compound & symmetry & case & theory & remark & result \\
\hline
N-terminated diamond(001) covered by CrB & - & - & ML-DFT (r2SCAN) & - & interface energy 3.91 J/m² \\
Na2NiC2O6 & R-3 & - & ML-r2SCAN+U & - & energy of formation -1.75 eV/atom \\
monoclinic MoY2O6(20-1) & - & from the bulk band edges & ML-hybrid DFT (HSE06) & - & ionization energy 7.44 eV \\
Ag(001) on a SiC(110) (zinc blende structure) substrate & - & - & ML-r2SCAN+rVV10 & this method failed a lab check & work of separation 1.84 J/m² \\
In(001)–1L-PtSe2 interface & - & - & ML-r2SCAN+rVV10 with HSE06 band edges & this method failed a lab check & electron barrier 0.69 eV \\
magnesium zinc tin fluoride (Mg2Zn3SnF12) & C2 & - & ML-r2SCAN+rVV10 & - & shear modulus 28.9 GPa \\
GeS2(110) & C2/c & from the bulk band edges & ML-hybrid DFT (HSE06) & - & ionization energy 6.90 eV \\
Fe2PN3 & Cmc21 & - & ML-DFT (r2SCAN) & - & energy of formation -0.25 eV/atom \\
amorphous Ge64W30Al6 oxide & - & - & ML-r2SCAN+rVV10 & a learned potential made the glass & formation energy -1.94 eV/atom \\
Sb0.17Te0.21Se0.1S0.52 glass & - & - & ML-r2SCAN+rVV10 & a learned potential made the glass & density 4.12 g/cm³ \\
Pb4NAs3O13 & Pm & - & ML-DFT (r2SCAN) & - & mean electron mass 3.0 m_e \\
manganese aluminum oxide (Mn3Al2O8) & C2/m & - & ML-r2SCAN+U & without LO-TO splitting & top optical phonon 795 cm-1 \\
amorphous Si46K37Na9P8 oxide & - & - & ML-DFT (r2SCAN) & a learned potential made the glass & static dielectric constant 6.01 \\
TiVP3O12(01-12) & R-3 & - & ML-DFT (r2SCAN) & - & ionization energy 8.62 eV \\
Rh2Mo2Zr3La6S18 & P21/c & - & ML-r2SCAN+rVV10 & - & shear modulus 40.6 GPa \\
In0.3125Al0.6875As0.9375P0.0625/In0.75Ga0.25As0.875P0.125 on GaSb(001) & - & - & ML-HSE06 with spin–orbit coupling & this method failed a lab check & electron barrier from the first layer into the second -0.80 eV \\